Estimates for ideal, clean interfaces

| crystal | method | remark | work of separation W_sep [J/m2] |
|---|---|---|---|
| tetragonal TaRu (101)/cubic CdF2 (110) | ML-r²SCAN+rVV10 | this method failed a lab check: work of separation | 2.43 |
| P4/mmm PdHg(101) on I41/amd ZrSiO4(110) | ML-r²SCAN+rVV10 | this method failed a lab check: work of separation | 0.54 |
| Fm-3m SnF3(100) on Pm-3m BaZrO3(110) | ML-r²SCAN+rVV10 | - | 1.3 |
| orthorhombic Ta3S2 (010)/tetragonal LaCuOS (001) | ML-r²SCAN+rVV10 | this method failed a lab check: work of separation | 0.76 |
| cubic Nb3Ge (100)/hexagonal MoN (10-10) | ML-r²SCAN+rVV10 | - | 3.54 |
| cubic Pb (100)/tetragonal TaO2 (100) | ML-r²SCAN+rVV10 | - | 0.46 |
| Fm-3m SrSe(100) on P4/nmm CaHI(001) | ML-r²SCAN+rVV10 | - | 0.22 |
| P6/mmm YB2(10-11) on Pmmn TaNi3(001) | ML-r²SCAN+rVV10 | - | 3.51 |
| Fm-3m ThN(100) on P63/m Ti3Se4(10-10) | ML-r²SCAN+rVV10 | - | 1.62 |
| Pmmn Cu3Sn(100) on P63/mmc Er(10-10) | ML-r²SCAN+rVV10 | - | 2.77 |
| Pm-3m LaSn3(100) on R-3c AlF3(10-14) | ML-r²SCAN+rVV10 | this method failed a lab check: work of separation | 0.88 |
| tetragonal Pa (110)/hexagonal YGa2 (11-20) | ML-r²SCAN+rVV10 | - | 2.8 |